According to ML-r2SCAN+rVV10, MnIr(110) grown on PbZrO$_3$(100) (remark: this method failed a lab check) has a work of separation (WoS) of 1.30 J m⁻². According to ML-r2SCAN+rVV10, LiNbO$_3$(11$\bar{2}$0) grown on CuGaSe$_2$(103) (remark: this method failed a lab check) has a work of separation (WoS) of 0.87 J m⁻². At the ML-r2SCAN+rVV10 level, NdSF(001) grown on Cu$_3$NbS$_4$(100) (remark: this method failed a lab check) shows a work of separation (WoS) of 0.78 J m⁻². According to ML-r2SCAN+rVV10, ZrSe$_3$(001) grown on TaAs$_2$(20$\bar{1}$) (remark: this method failed a lab check) has a work of separation (WoS) of 0.42 J m⁻². At the ML-r2SCAN+rVV10 level, Cu(100) grown on Hf$_2$N$_2$S(0001), lattice match 2 (remark: this method failed a lab check) shows a work of separation (WoS) of 1.54 J m⁻². At the ML-r2SCAN+rVV10 level, I-42d CuInSe2(110) on P63mc ZnO(11-20) (remark: this method failed a lab check) shows a work of separation (WoS) of 0.81 J m⁻². At the ML-r2SCAN+rVV10 level, ThN(100) grown on VRh$_3$(111) (remark: this method failed a lab check) shows a work of separation (WoS) of 3.24 J m⁻². At the ML-r2SCAN+rVV10 level, RuO$_2$(101) grown on BaSnO$_3$(100) (remark: this method failed a lab check) shows a work of separation (WoS) of 1.61 J m⁻². At the ML-r2SCAN+rVV10 level, Li(110) grown on PrMg$_2$(111) (remark: this method failed a lab check) shows a work of separation (WoS) of 1.33 J m⁻². According to ML-r2SCAN+rVV10, CoAl(111) grown on Sr$_3$GeO(010) (remark: this method failed a lab check) has a work of separation (WoS) of 1.87 J m⁻². At the ML-r2SCAN+rVV10 level, AgScSe$_2$(10$\bar{1}$0) grown on BAs(110) (remark: this method failed a lab check) shows a work of separation (WoS) of 1.00 J m⁻². According to ML-r2SCAN+rVV10, HfMo$_2$(111) grown on TiN(100) (remark: this method failed a lab check) has a work of separation (WoS) of 3.22 J m⁻². At the ML-r2SCAN+rVV10 level, Gd$_2$BiO$_2$(001) grown on CsBr(100) (remark: this method failed a lab check) shows a work of separation (WoS) of 0.64 J m⁻². According to ML-r2SCAN+rVV10, LaCuOSe(102) grown on SrBiO$_3$(010) (remark: this method failed a lab check) has a work of separation (WoS) of 1.16 J m⁻². At the ML-r2SCAN+rVV10 level, NaYS$_2$(0001) grown on cubic CuI(110) (remark: this method failed a lab check) shows a work of separation (WoS) of 0.24 J m⁻². According to ML-r2SCAN+rVV10, GaSb(110) grown on CdZnTe$_2$(001) [zincblende (100)] (remark: this method failed a lab check) has a work of separation (WoS) of 0.46 J m⁻². According to ML-r2SCAN+rVV10, CdZnTe$_2$(100) [zincblende (110)] grown on Mg$_2$Si(110), lattice match 3 (remark: this method failed a lab check) has a work of separation (WoS) of 1.18 J m⁻². According to ML-r2SCAN+rVV10, WB(001) grown on Lu(0001) (remark: this method failed a lab check) has a work of separation (WoS) of 4.18 J m⁻². At the ML-r2SCAN+rVV10 level, Fm-3m Ni(110) on Cmcm Al2TiO5(010) (remark: this method failed a lab check) shows a work of separation (WoS) of 1.47 J m⁻². According to ML-r2SCAN+rVV10, Pd(100) grown on Nb$_3$B$_4$(001) (remark: this method failed a lab check) has a work of separation (WoS) of 5.01 J m⁻². According to ML-r2SCAN+rVV10, monoclinic Al$_2$O$_3$(100) grown on PtSb(10$\bar{1}$0) (remark: this method failed a lab check) has a work of separation (WoS) of 0.35 J m⁻². According to ML-r2SCAN+rVV10, Al$_4$C$_3$(0001) grown on Ba$_4$Ta$_2$O$_9$(0001) (remark: this method failed a lab check) has a work of separation (WoS) of 0.37 J m⁻². According to ML-r2SCAN+rVV10, P63/mmc Mg(10-10) on Fm-3m BaS(100), fit 2 (remark: this method failed a lab check) has a work of separation (WoS) of 0.51 J m⁻². At the ML-r2SCAN+rVV10 level, CaHI(001) grown on CaF$_2$(111) (remark: this method failed a lab check) shows a work of separation (WoS) of 0.21 J m⁻².